Estimated by a model fitted to DFT

Crystal & Case & Theory & Binding energy (positive if they attract) (S_C(+1) + N_i(0) → S_C–N_i(+1)) [eV] \\
\hline
diamond & nearest-neighbour pair of an extra N atom between lattice sites and S substituting for C & ML-estimated HSE06 & 3.43 \\